Estimates for ideal, clean interfaces

[surrogate r2SCAN+rVV10] TiGa₃ (112) [I4/mmm] on a RbI (100) [Fm3̄m] substrate (remark: this method failed a lab check: work of separation): work of separation = 0.5 J/m^2
[surrogate r2SCAN+rVV10] NbB₂ (0001) [P6/mmm] on a RuO₂ (100) [P4₂/mnm] substrate: work of separation = 4.92 J/m^2
[surrogate r2SCAN+rVV10] SrRuO₃ (010) [Pnma] on a Ta₂Se (001) [P4/nmm] substrate: work of separation = 0.81 J/m^2
[surrogate r2SCAN+rVV10] Pm-3m TiRe(100) on I-42m Cu2ZnSiTe4(103) (remark: this method failed a lab check: work of separation): work of separation = 3.05 J/m^2
[surrogate r2SCAN+rVV10] I4/mmm Y2BiO2(001) on Pm-3m LaZn(111): work of separation = 2.08 J/m^2
[surrogate r2SCAN+rVV10] Fm-3m ThN(111) on Pbcn W2C(101): work of separation = 3.91 J/m^2
[surrogate r2SCAN+rVV10] C2/m TiO(001) on Cmcm SrSn(001): work of separation = 1.35 J/m^2
[surrogate r2SCAN+rVV10] Hf₂S (0001) [P6₃/mmc] on an YSi₂ (101̄0) [P6/mmm] substrate: work of separation = 3.63 J/m^2
[surrogate r2SCAN+rVV10] Si₃N₄ (0001) (β-silicon nitride structure)–Nb (110) interface (remark: this method failed its lab check): work of separation = 3.4 J/m^2
[surrogate r2SCAN+rVV10] CuAlTe₂ (001) [I4̄2d] on a CsCl (110) [Pm3̄m] substrate: work of separation = 0.22 J/m^2
[surrogate r2SCAN+rVV10] InI (001) [Cmcm] on a PbSe (100) [Fm3̄m] substrate: work of separation = 0.34 J/m^2
[surrogate r2SCAN+rVV10] SrAg₅ (0001) [P6/mmm] on an Al₄C₃ (0001) [R3̄m] substrate (remark: this method failed a lab check: work of separation): work of separation = 1.43 J/m^2
[surrogate r2SCAN+rVV10] NbGe₂ (0001) [P6₂22] on a NiTiO₃ (0001) [R3̄] substrate (remark: this method failed a lab check: work of separation): work of separation = 1.82 J/m^2
[surrogate r2SCAN+rVV10] RbHoO₂ (0001) [R3̄m] on a TlInTe₂ (110) [I4/mcm] substrate: work of separation = 0.39 J/m^2
[surrogate r2SCAN+rVV10] TiAl(101) on BaO-ended BaSnO3(001) (cubic perovskite structure) (remark: this method failed a lab check: a work of adhesion's change between two substrates): work of separation = 1.23 J/m^2
[surrogate r2SCAN+rVV10] As (0001) [R3̄m] on a ScPt₃ (111) [Pm3̄m] substrate: work of separation = 1.86 J/m^2
[surrogate r2SCAN+rVV10] B-terminated TaB₂ (0001) (aluminium diboride type)–Ca (111) interface (remark: this method has passed no lab check, and failed one on pairs that react): work of separation = 2.96 J/m^2
[surrogate r2SCAN+rVV10] CaTiO₃ (001) (orthorhombic perovskite type)–CuZn (110) interface (remark: this method failed a lab check: a work of adhesion's change between two substrates): work of separation = 0.87 J/m^2
[surrogate r2SCAN+rVV10] NbIr (101) [P4/mmm] on a CsAu (110) [Pm3̄m] substrate (remark: this method failed a lab check: work of separation): work of separation = 1.37 J/m^2
[surrogate r2SCAN+rVV10] MgAu (100) [Pm3̄m] on a Zr₃GeO₈ (001) [I4̄2m] substrate (remark: this method failed a lab check: work of separation): work of separation = 2.23 J/m^2
[surrogate r2SCAN+rVV10] Pm-3n W(111) on P63/mcm Ti5Si3(0001): work of separation = 5.42 J/m^2
[surrogate r2SCAN+rVV10] ZrTe (112̄0) [P6̄m2] on a CuAl₂ (211) [I4/mcm] substrate: work of separation = 1.89 J/m^2
[surrogate r2SCAN+rVV10] P4/mmm K2PtCl4(001) on Fm-3m RbBr(100): work of separation = 0.21 J/m^2
[surrogate r2SCAN+rVV10] Mo₂N (101) (anti-anatase type)–TiN (001) interface (remark: this method has passed no lab check, and failed one on pairs that react): work of separation = 2.84 J/m^2
[surrogate r2SCAN+rVV10] FePt (001) [P4/mmm] on a Co₂Al₉ (001) [P2₁/c] substrate: work of separation = 4.91 J/m^2
[surrogate r2SCAN+rVV10] W (111) [Pm3̄n] on a Fe₃Si (111) [Fm3̄m] substrate: work of separation = 6.79 J/m^2
[surrogate r2SCAN+rVV10] Ta (111) [Im3̄m] on a Rb₂O (111) [Fm3̄m] substrate (remark: this method failed a lab check: work of separation): work of separation = 2.08 J/m^2
[surrogate r2SCAN+rVV10] BeS (110) [F4̄3m] on a La₄Ti₃O₁₂ (0001) [R3̄] substrate: work of separation = 0.54 J/m^2
[surrogate r2SCAN+rVV10] ZrO₂ (100) [Pca2₁] on an Y₂Ti₂O₇ (100) [Fd3̄m] substrate: work of separation = 1.72 J/m^2
[surrogate r2SCAN+rVV10] VSi-terminated V₃Si (001) (A15 type)–Hf (0001) interface (remark: this method has passed no lab check, and failed one on pairs that react): work of separation = 4.29 J/m^2
[surrogate r2SCAN+rVV10] Pm-3m TmTl(110) on Pca21 ZrO2(210) (remark: this method failed a lab check: work of separation): work of separation = 1.89 J/m^2
[surrogate r2SCAN+rVV10] LiTl (110) [Pm3̄m] on a Sr₂In₂O₅ (100) [Ima2] substrate (remark: this method failed a lab check: work of separation): work of separation = 2.31 J/m^2